Surrogate-model predictions

When TaGe2(10-10) (P6222)/SiO2(10-11) (P3221) is calculated with ML-estimated r2SCAN+rVV10 (remark: this method failed a lab check: work of separation), the work of separation is 2.4 J m-2.